{"formula": "CsTlHgCl4", "sg": "P2/c, #13", "xc": "ML-r²SCAN shifted to the HSE06 gap+SOC", "Vd": 19.8}
{"formula": "Sr3MoO6", "sg": "Cc", "xc": "ML-r²SCAN shifted to the HSE06 gap", "Vd": 18.3}
{"formula": "Ba(As3)F", "sg": "P21/m", "xc": "ML-r²SCAN shifted to the HSE06 gap", "Vd": 7.2}
{"formula": "K4GeO4", "sg": "P-1, #2", "xc": "ML-r²SCAN shifted to the HSE06 gap", "Vd": 41.9}
{"formula": "UO2(SO4)", "sg": "P21/c", "xc": "ML-r²SCAN shifted to the HSE06 gap", "Vd": 29.2}
{"formula": "MnPdF6", "sg": "R-3", "xc": "ML-r²SCAN+U shifted to the HSE06 gap", "Vd": 4.54}
{"formula": "Cs7RbLi4Rh12F48", "sg": "P4/nmm", "xc": "ML-r²SCAN shifted to the HSE06 gap", "Vd": 17.0}
{"formula": "MgCaS2", "sg": "R3m", "xc": "ML-r²SCAN shifted to the HSE06 gap", "Vd": 21.3}
{"formula": "RbAsO2", "sg": "Pbcm, #57", "xc": "ML-r²SCAN+rVV10 shifted to the HSE06 gap", "Vd": 33.6}
{"formula": "Zn12W11TeO48", "sg": "C2, #5", "xc": "ML-r²SCAN shifted to the HSE06 gap", "Vd": 26.8}
{"formula": "Na2Li2ThS4", "sg": "Pna2_1, #33", "xc": "ML-r²SCAN shifted to the HSE06 gap", "Vd": 16.9}
{"formula": "Li2MnCoF6", "sg": "P2_1/c, #14", "xc": "ML-r²SCAN+U shifted to the HSE06 gap", "Vd": 78}
{"formula": "Ba2ZnUO6", "sg": "I4/mmm", "xc": "ML-r²SCAN shifted to the HSE06 gap", "Vd": 31.8}
{"formula": "AcClBrF", "sg": "R3m", "xc": "ML-r²SCAN shifted to the HSE06 gap+SOC", "Vd": 40.3}
{"formula": "Zr(GaH4)4", "sg": "P-43m, #215", "xc": "ML-r²SCAN+rVV10 shifted to the HSE06 gap", "Vd": 24.4}
{"formula": "ZrSe2Br2", "sg": "C2/m, #12", "xc": "ML-r²SCAN+rVV10 shifted to the HSE06 gap", "Vd": 9.0}
{"formula": "VZn2CrH2SeO5", "sg": "C2/c, #15", "xc": "ML-r²SCAN+rVV10 shifted to the HSE06 gap", "Vd": 19.5}
{"formula": "Cs2ZnH4", "sg": "Pnma, #62", "xc": "ML-r²SCAN shifted to the HSE06 gap", "Vd": 26.4}
{"formula": "CsHP2O6", "sg": "P-1, #2", "xc": "ML-r²SCAN shifted to the HSE06 gap", "Vd": 80}
{"formula": "HfMo2O8", "sg": "P-3m1", "xc": "ML-r²SCAN+rVV10 shifted to the HSE06 gap", "Vd": 25.1}
{"formula": "NaLaMgTeO6", "sg": "P21/m", "xc": "ML-r²SCAN shifted to the HSE06 gap", "Vd": 46.8}
{"formula": "Ho2O2(CN2)", "sg": "F222, #22", "xc": "ML-r²SCAN shifted to the HSE06 gap+SOC", "Vd": 35.7}
{"formula": "K2BaSrH6", "sg": "Fm-3m, #225", "xc": "ML-r²SCAN shifted to the HSE06 gap", "Vd": 15.6}
{"formula": "Ac2O2(CO3)", "sg": "Ama2", "xc": "ML-r²SCAN shifted to the HSE06 gap", "Vd": 51.8}
{"formula": "Rb2Nb3O5Cl7", "sg": "P-3m1, #164", "xc": "ML-r²SCAN shifted to the HSE06 gap", "Vd": 15.6}
{"formula": "DyTm2Bi6Cl3O12", "sg": "Cmcm, #63", "xc": "ML-r²SCAN shifted to the HSE06 gap", "Vd": 20.1}
{"formula": "Ag2TiP2S6", "sg": "C2/c", "xc": "ML-r²SCAN+rVV10 shifted to the HSE06 gap", "Vd": 7.9}
{"formula": "C11H16N6O6", "sg": "P-1, #2", "xc": "ML-r²SCAN+rVV10 shifted to the HSE06 gap", "Vd": 23.3}
{"formula": "C38H32Cl4Pt2", "sg": "P-1", "xc": "ML-r²SCAN+rVV10 shifted to the HSE06 gap", "Vd": 17.8}
{"formula": "cubic double perovskite Ba2GdNbO6", "xc": "ML-r²SCAN shifted to the HSE06 gap", "Vd": 30.0}
{"formula": "C3H9Cl3GaOAs", "sg": "Cc", "xc": "ML-r²SCAN+rVV10 shifted to the HSE06 gap", "Vd": 41.5}
{"formula": "C12H14Cl4YF2O2", "sg": "P2_1/c, #14", "xc": "ML-r²SCAN+rVV10 shifted to the HSE06 gap", "Vd": 26.9}